# Predictions of a model fitted to DFT for real and hypothetical materials (not first-principles results)

When ZrTiVO6 [P42nm] (300 K) is calculated with ML-r2SCAN+U, the κ_L (isotopically pure) is 3.5 W m⁻¹ K⁻¹. We ran ML-r2SCAN+U on Cu4MnO5 [P3m1] (300 K) and found that its κ_L (isotopically pure) is 11.8 W m⁻¹ K⁻¹. We ran ML-r2SCAN on CaTeP4PtO15 [P-31c] (300 K) and found that its κ_L (isotopically pure) is 4.3 W m⁻¹ K⁻¹. We ran ML-r2SCAN+rVV10 on Rb2ScInBr6 [R-3] (300 K) and found that its κ_L (isotopically pure) is 0.287 W m⁻¹ K⁻¹. We ran ML-r2SCAN on Ba14As3Rh4I7 [Cm] and found that its isotropic average of the lattice thermal conductivity tensor at room temperature without isotopic disorder (phonon Boltzmann equation, r2SCAN meta-GGA) is 0.63 W m⁻¹ K⁻¹. When Nd4O5Se [P-3m1] (300 K) is calculated with ML-r2SCAN, the κ_L (isotopically pure) is 5.9 W m⁻¹ K⁻¹. We ran ML-r2SCAN+U on CoTe6S13 [P-1] (300 K) and found that its κ_L (isotopically pure) is 0.97 W m⁻¹ K⁻¹. When CsK2Cd2AgP4C2 [P42/mmc] is calculated with ML-r2SCAN, the isotropic average of the lattice thermal conductivity tensor at room temperature without isotopic disorder (phonon Boltzmann equation, r2SCAN meta-GGA) is 0.75 W m⁻¹ K⁻¹. When BiCo3S6 [P-31c] (temperature: 300) is calculated with ML-r2SCAN+rVV10, the isotropic average of the lattice thermal conductivity tensor at room temperature without isotopic disorder (phonon Boltzmann equation, r2SCAN meta-GGA) is 7.4 W m⁻¹ K⁻¹. When S2C [R-3m] (at 300 K) is calculated with ML-r2SCAN+rVV10, the κ_L (isotopically pure) is 6.7 W m⁻¹ K⁻¹. We ran ML-r2SCAN on CdBe3Se4 [P-43m] (temperature: 300) and found that its isotropic average of the lattice thermal conductivity tensor at room temperature without isotopic disorder (phonon Boltzmann equation, r2SCAN meta-GGA) is 14.7 W m⁻¹ K⁻¹. We ran ML-r2SCAN+rVV10 on Rb2PTe2 [Immm] (300 K) and found that its κ_L (isotopically pure) is 0.59 W m⁻¹ K⁻¹. We ran ML-r2SCAN on GdTiO3Cl [C2/m] and found that its isotropic average of the lattice thermal conductivity tensor at room temperature without isotopic disorder (phonon Boltzmann equation, r2SCAN meta-GGA) is 3.07 W m⁻¹ K⁻¹. We ran ML-r2SCAN+rVV10 on Cs2Rb3Na3Ce3Cl20 [R-3m] (temperature: 300) and found that its isotropic average of the lattice thermal conductivity tensor at room temperature without isotopic disorder (phonon Boltzmann equation, r2SCAN meta-GGA) is 0.41 W m⁻¹ K⁻¹. When Y4Bi3SbS12 [P21/c] is calculated with ML-r2SCAN+rVV10, the isotropic average of the lattice thermal conductivity tensor at room temperature without isotopic disorder (phonon Boltzmann equation, r2SCAN meta-GGA) is 1.23 W m⁻¹ K⁻¹. We ran ML-r2SCAN on Tl4Pb2Mg11F34 [P-1] (temperature: 300) and found that its isotropic average of the lattice thermal conductivity tensor at room temperature without isotopic disorder (phonon Boltzmann equation, r2SCAN meta-GGA) is 1.01 W m⁻¹ K⁻¹. We ran ML-r2SCAN on ScS2 [R-3c] (temperature: 300) and found that its isotropic average of the lattice thermal conductivity tensor at room temperature without isotopic disorder (phonon Boltzmann equation, r2SCAN meta-GGA) is 7.1 W m⁻¹ K⁻¹. When PrOCl [P4/nmm] (300 K) is calculated with ML-r2SCAN+rVV10, the κ_L (isotopically pure) is 6.8 W m⁻¹ K⁻¹. When SrHfV2O8 [C2/m] is calculated with ML-r2SCAN, the isotropic average of the lattice thermal conductivity tensor at room temperature without isotopic disorder (phonon Boltzmann equation, r2SCAN meta-GGA) is 1.92 W m⁻¹ K⁻¹. We ran ML-r2SCAN on Be2Ge2As3P [C2] and found that its isotropic average of the lattice thermal conductivity tensor at room temperature without isotopic disorder (phonon Boltzmann equation, r2SCAN meta-GGA) is 48 W m⁻¹ K⁻¹. When Sr2La3TbPd2O12 [P21/c] (300 K) is calculated with ML-r2SCAN, the κ_L (isotopically pure) is 2.55 W m⁻¹ K⁻¹. We ran ML-r2SCAN on Sr2Lu2O5 [Pbam] (temperature: 300) and found that its isotropic average of the lattice thermal conductivity tensor at room temperature without isotopic disorder (phonon Boltzmann equation, r2SCAN meta-GGA) is 4.5 W m⁻¹ K⁻¹. When RaPd(VO4)2 [R-3] (at 300 K) is calculated with ML-r2SCAN, the κ_L (isotopically pure) is 3.5 W m⁻¹ K⁻¹. We ran ML-r2SCAN+rVV10 on ZnIn8Hg3Te16 [P3m1] (300 K) and found that its κ_L (isotopically pure) is 0.84 W m⁻¹ K⁻¹.